La(SH)3 [P63/m, No. 176] by ML-r2SCAN shifted to the HSE06 gap → Abbe number 19
SrZr(PO4)2 [P-1, No. 2] by ML-r2SCAN+rVV10 shifted to the HSE06 gap → Abbe number 54